Formula; Symmetry; Method; Vibrational Helmholtz energy A_vib at 200 K [meV atom⁻¹]
Mg2ZnCd4Hg2Te3S6; Cm, #8; ML-r²SCAN+rVV10; -3.2
PaUTi; P-6m2; ML-DFT (r2SCAN); -7.5
moëloite (Pb6Sb6S17); -; ML-DFT (r2SCAN); -2.9
Pt2ZrTiO6; I-43m, #217; ML-DFT (r2SCAN); 52.9
K2Sr4Hf4Si2O17; P-1, #2; ML-DFT (r2SCAN); 51.5
Sr2Gd3Sc3SnO13; C2/m, #12; ML-DFT (r2SCAN); 45.7
Ca3CdS4; I-42m, #121; ML-r²SCAN+rVV10; 12.8
SnNiS2; P6_3/mmc, #194; ML-DFT (r2SCAN); 12.4
AlCr(BO3)2; R-3, #148; ML-r²SCAN+U; 108.0
La3Zr3Pb2O14; P2_1/c, #14; ML-r²SCAN+U; 38.8
Zr3Ni4; R-3, #148; ML-DFT (r2SCAN); 3.3
SrAlSiH; P3m1, #156; ML-DFT (r2SCAN); 62.9